Neural-network predictions for known or invented materials.

| Formula | Symmetry | Method | Result |
|---|---|---|---|
| LaCoGa | P21/c | ML-r2SCAN | universal anisotropy index 1.23 |
| tetragonal Y2MgRh3Ga4 | P-4m2 | ML-r2SCAN | permittivity at 633 nm (ε2) 12.8 |